Estimated by a model fitted to DFT

Calculations on the Zr_B-Na_i pair in c-BAs with ML-HSE06 yield a binding energy (positive if they attract) (Fermi level at mid-gap) of -0.17 eV. Calculations on a nitrogen interstitial beside carbon substituting for oxygen in α-Al2O3 with ML-predicted HSE06 yield a binding energy (positive if they attract) (C_O(-2) + N_i(-1) → C_O–N_i(-3)) of -0.17 eV. With ML-estimated HSE06, we obtain for Mg substituting for W beside Li at a W site in 2H-WSe2 in P63/mmc a complex binding energy, Li_W(-1) + Mg_W(-1) → Li_W–Mg_W(-2) of 1.16 eV. Calculations on one Al atom in place of a host Si atom paired with one Sc atom in place of a host Si atom at nearest-neighbour distance in zircon-type ZrSiO4 with estimated HSE06 yield a reaction energy gain for Al_Si(0) + Sc_Si(0) → Al_Si–Sc_Si(0) of 0.5 eV. Calculations on the Te-on-O substitution immediately neighbouring the Si_Hf substitutional defect in o-HfO2 in Pca21 with surrogate HSE06 yield a binding energy for all-neutral constituents of 1.98 eV. Calculations on a nearest-neighbor pair of a Sc_Ga substitution and B substituting for In in In0.5Ga0.5As, with In and Ga in alternate (001) planes (the real alloy is mostly random) with ML-HSE06 yield a binding energy (attraction positive) for B_In(0) + Sc_Ga(0) → B_In–Sc_Ga(0) of 0.17 eV. With ML-estimated HSE06, we obtain for a gallium interstitial beside an iron interstitial in wurtzite GaN a binding energy for E_F pinned at the valence band's top of -1.98 eV. Calculations on the Al_C-Au_C complex in C in Fd-3m with ML-estimated HSE06 yield a Fermi-level-dependent binding energy at mid-gap of 2.15 eV.